Compound; Space group; System; Functional; Remark; Result
MoNd6O12; Pmm2, orthorhombic; oxygen vacancy (V_O) diffusion, ion charge: -2, path: the easiest; ML-HSE06 on a learned potential's paths; -; diffusion energy barrier 0.76 eV
I4/mcm Mo2B(001) on P42/ncm AuBr(001); -; -; ML-r2SCAN+rVV10 with HSE06 band edges; this method failed a lab check; n-SBH 1.94 eV
Rb2KCd2Cl7; I4/mmm; -; ML-r2SCAN+rVV10; -; effective mass (holes) 1.92 mₑ
Y3GaO6; R-3; -; ML-r2SCAN meta-GGA; -; isotope-pure κ_ph at T = 300 K, averaged over directions (BTE, r2SCAN) 8.5 W/m-K
Ag3SbS4; P2/c, monoclinic; -; ML-G0W0 with spin-orbit coupling; -; predicted band gap 0.66 eV
Y4Sn3GeF28; P21; -; ML-r2SCAN+U and HSE06; -; total (electronic + ionic) dielectric constant 6.05
V3Ga2Fe3Co3Si4; P-6m2; (11-20) surface; ML-r2SCAN meta-GGA; -; surface formation energy 2.13 J/m^2
GaSrGe; P63/mmc, hexagonal; V_Ge⁰, Ge-rich; ML-r2SCAN meta-GGA; -; ΔE_f 1.77 eV
bcc niobium; -; isolated Sb solute atom; ML-r2SCAN meta-GGA; -; heat of solution with respect to the pure elemental solute -1.06 eV
CoSc3B7; Cmcm, orthorhombic; (010) surface; ML-r2SCAN meta-GGA; -; surface formation energy 2.37 J/m^2
ZrAu/a-Al2O3 interface; -; -; ML-r2SCAN meta-GGA; "a learned potential made the glass; this method failed a lab check"; effective metal work function 3.90 eV
InP3/InGaP2(001); -; -; ML-r2SCAN meta-GGA; -; interface energy 0.74 J/m^2
In3AgSc4; P4/mmm, tetragonal; (001) surface; ML-r2SCAN meta-GGA; -; vacuum work function 3.86 eV
BiPtMg; F-43m, cubic; (110) surface; ML-RPBE; -; adsorption energy of OH calculated with the RPBE functional -0.47 eV
BiRh2ZnO8; Cmmm; -; ML-r2SCAN+U; -; plasma frequency 1.50 eV
Ta2SbRhO8; Im-3, cubic; -; ML-r2SCAN meta-GGA; without LO-TO splitting; maximum zone-center phonon frequency (no LO-TO splitting) 837 cm^-1
Zn3Pd; I4/mmm, tetragonal; (105) surface; ML-r2SCAN meta-GGA; -; vacuum work function 4.52 eV
Cu2GeMoO6; R-3, rhombohedral; -; ML-r2SCAN meta-GGA; -; predicted band gap 0.29 eV
Cr4BiS8; F-43m, cubic; -; ML-HSE06 hybrid DFT; -; predicted band gap 0.00 eV
P42/mnm ZnF2(101) with a P63/mmc Tc(0001) overlayer; -; -; ML-r2SCAN+rVV10 with HSE06 band edges; this method failed a lab check; n-SBH 1.84 eV
TlRe3Se4Cl2; P-1; O on Cl's site; ML-HSE06 hybrid DFT; further charges may be stable; trap level E_t − E_v (-/0) 0.56 eV
CuRh2Mg3; Cmmm, orthorhombic; (010) surface; ML-RPBE; -; adsorption energy of CH3 calculated with the RPBE functional 0.74 eV
amorphous boron lanthanum sodium oxide (B0.7La0.18Na0.12O1.38); -; -; ML-r2SCAN meta-GGA; a learned potential made the glass; total dielectric constant (electronic + ionic) 8.2
Cu2RaGeSe4; P3121, trigonal; Mg_Cu, in the growth that favours it most; ML-r2SCAN+rVV10 with HSE06 band edges; further charges may be stable; defect formation energy with E_F halfway between the VBM and CBM 0.72 eV